Output of a DFT surrogate for materials that may not exist

According to ML-r2SCAN+U+rVV10, RbCuO2 in #63 has a Young's modulus of 43 GPa.